Surrogate-model predictions

- 3C-SiC (F-43m), complex of a single Ga atom replacing C and substitutional Ge on the Si site at nearest-neighbour separation: ML-HSE06 (remark: shallow levels aren't counted) E_C − ε(+1/0) 1.59 eV
- Hf0.5Zr0.5O2 in hafnia's polar orthorhombic form, with Hf and Zr in alternate (001) planes, nearest-neighbour pair of substitutional Ca on the Hf site and one Te atom in place of a host O atom: ML-HSE06 binding energy with the Fermi level at mid-gap 0.39 eV